Surrogate-model predictions

| crystal | method | remark | work per unit area to separate the interface into two free surfaces [J m⁻²] |
|---|---|---|---|
| tetragonal Cu₂CdSiTe₄(001) with a tetragonal MoSi₂(001) overlayer | ML-estimated r2SCAN+rVV10 | this method failed a lab check: work of separation | 1.1 |
| cubic SrSe(100) with a hexagonal WB₂(0001) overlayer | ML-estimated r2SCAN+rVV10 | this method failed a lab check: work of separation | 1.3 |
| Pnma Pt3Ge2(100) on R-3m NaLuS2(0001) | ML-estimated r2SCAN+rVV10 | this method failed a lab check: work of separation | 0.7 |
| cubic Ir(100) with a rhombohedral Ti₅Al₂C₃(0001) overlayer | ML-estimated r2SCAN+rVV10 | - | 6.6 |
| tetragonal Ti₅Se₄(100) with a bcc Ta(100) overlayer | ML-estimated r2SCAN+rVV10 | - | 2.3 |
| orthorhombic Ti₆Ge₅(110) with a cubic HoTl(111) overlayer | ML-estimated r2SCAN+rVV10 | - | 2.6 |
| orthorhombic BaMgF₄(010) with a MAX-phase Zr₂InN(0001) overlayer | ML-estimated r2SCAN+rVV10 | this method failed a lab check: work of separation | 0.5 |
| B2 TiTc(100) with a tetragonal Cr₅B₃(112) overlayer | ML-estimated r2SCAN+rVV10 | - | 5.7 |